Estimated by a model fitted to DFT

Compound, Symmetry, System, Method, Binding energy (positive if they attract) (Nb_Ti(+1) + Si_Ti(+1) → Nb_Ti–Si_Ti(+2)) [eV]
anatase TiO2, I41/amd, nearest-neighbor pair of a Si atom occupying a Ti site and Nb replacing a Ti atom, estimated HSE06, 0.01